Machine-learning estimates, not calculations

## Nb2Se(001)/Co2AlSi2(11-20) junction
ML-estimated r2SCAN+rVV10 results
interface separation energy: 1.66 J m-2

## LaCuO3(11-20)/LaRhO3(100) junction
ML-estimated r2SCAN+rVV10 results
remark: this method failed a lab check: work of separation
interface separation energy: 3.23 J m-2

## Ca(001) in contact with C-ended W2C(110)
ML-estimated r2SCAN+rVV10 results
remark: this method has passed no lab check, and failed one on pairs that react
work of interfacial separation per unit area: 2.65 J m-2

## Im-3m Na(110) on Cmcm NbB(111)
ML-estimated r2SCAN+rVV10 results
interface separation energy: 1.35 J m-2

## Rh(111)/Nb3Te(111) junction
ML-estimated r2SCAN+rVV10 results
interface separation energy: 4.93 J m-2

## Ni(111) in contact with LiCl(001)
ML-estimated r2SCAN+rVV10 results
remark: this method failed a lab check: a work of adhesion's change between two substrates
work of interfacial separation per unit area: 0.5 J m-2

## HfSi(210)/YRh2(100) junction
ML-estimated r2SCAN+rVV10 results
interface separation energy: 3.8 J m-2

## TaB2(10-12)/AgGaTe2(110) junction
ML-estimated r2SCAN+rVV10 results
remark: this method failed a lab check: work of separation
interface separation energy: 2.05 J m-2